Surrogate-model predictions

β-Si3N4 (P63/m), As on Si's site next to a vacancy of Si
functional: ML-HSE06
remark: shallow levels aren't counted
location of ε(-3/-5) above the valence band edge: 5.32 eV

4H-SiC, substitutional Al on the C site directly beside an interstitial F atom
functional: ML-estimated HSE06
stabilization energy of the pair in Al_C(+1) + F_i(-1) → Al_C–F_i(0): 1.82 eV

wurtzite GaN, complex of one Sn atom in place of a host Ga atom and one N atom in an interstitial position at nearest-neighbour separation
functional: estimated HSE06
complex binding energy for total charge +1: -0.13 eV

2H-MoS2, 1NN complex of one O atom in place of a host S atom with the Fe_i defect
functional: ML-estimated HSE06
neutral-state association energy: 0.17 eV

polar orthorhombic HfO2 (Pca21), C on O's site next to W on Hf's site
functional: ML-estimated HSE06
remark: shallow levels aren't counted
thermodynamic -4/-6 level above the valence band: 5.65 eV

β-Ga2O3, nearest-neighbour configuration of interstitial F and the H interstitial
functional: surrogate HSE06
remark: shallow levels aren't counted
ε(+1/0) referenced to the valence band edge: 0.7 eV

rock-salt MgO, 1NN complex of a single O vacancy with the Co_i defect
functional: ML-estimated HSE06
remark: shallow levels aren't counted
(0/-1) level measured from the valence band maximum: 5.97 eV

BeO (P63mc), Pd migration by the interstitial mechanism, wurtzite, charge +1
functional: ML-r2SCAN
hopping barrier for long-range diffusion: 0.87 eV

h-boron nitride (P6$_3$/mmc, no. 194), vanadium in an interstitial position paired with a substitutional O impurity at the N site
functional: ML-estimated hybrid DFT (HSE06)
complex binding energy (neutral pair from neutral constituents, positive if bound): 2.02 eV

zinc-blende SiGe, complex formed by a silicon vacancy and vanadium in an interstitial position, atomically ordered alloy
functional: ML-DFT-HSE06
E$_{bind}$ for neutral pair from neutral constituents (isolated defects minus complex): 2.69 eV

GeO2 (P3121), I hopping via vacancies, α-quartz, on O's site, paired with a vacancy of O, charge +1
functional: ML-predicted r2SCAN
migration energy: 3.58 eV

monoclinic ZrO2, W on Zr's site next to interstitial Ni
functional: surrogate HSE06
remark: shallow levels aren't counted
E(+3/+2) − E_VBM: 2.52 eV

Ru, B(Ru) diffusing via V(Ru), hcp
functional: ML-r2SCAN
rate-limiting migration barrier: 1.59 eV

bixbyite In2O3, Nb on In's site next to interstitial C
functional: ML-HSE06
remark: shallow levels aren't counted
(+6/+4) level measured from the valence band maximum: 1.08 eV

zinc-blende GaP (F-43m), Na substituting for Ga beside Lu in place of one Ga atom
functional: ML-estimated HSE06
remark: shallow levels aren't counted
-1/-2 thermodynamic level (from VBM): 0.6 eV

Al2O3 (R-3c), Ta migration by the interstitial mechanism, corundum, charge 0
functional: estimated r2SCAN
migration enthalpy: 2.19 eV